Predictions of a model fitted to DFT (not calculations)

Cd3Se2S (space group P31m), (10-10) surface | ML-r2SCAN | ionization potential 6.1 eV
Lu3BO6 (space group Pnma), (021) surface | ML-r²SCAN+rVV10 | ionization potential 5.9 eV
lead zirconium oxide PbZrO4 (space group P21), (112) surface | ML-r2SCAN | ionization potential 7.1 eV
barium magnesium tetrafluoride (space group P-4m2), (210) surface | ML-r2SCAN | ionization potential 7.9 eV
calcium aluminum tantalum oxide Ca2AlTaO6 (space group P-4m2), (210) surface | ML-r2SCAN | ionization potential 5.9 eV
H2O6P2Pa (space group P-3m1), (01-13) surface | ML-r²SCAN+rVV10 | ionization potential 4.0 eV
F30K10Li3Na2Sc5 (space group P1), (32-3) surface | ML-r2SCAN | ionization potential 7.4 eV
PbSc2Se8Si2 (space group C2/c), (11-1) surface | ML-r²SCAN+rVV10 | ionization potential 5.7 eV
Nb3O12ScW (space group R-3), (0001) surface | ML-r2SCAN | ionization potential 9.0 eV
barium cadmium oxide Ba3CdO4 (space group Pmmn), (100) surface | ML-r2SCAN | ionization potential 3.4 eV
K3Ba2NpS6 (space group C2/m), (20-1) surface | ML-r2SCAN | ionization potential 3.5 eV
sodium cobalt oxide NaCo3O6 (space group C2/m), (001) surface | ML-r2SCAN | ionization potential 3.6 eV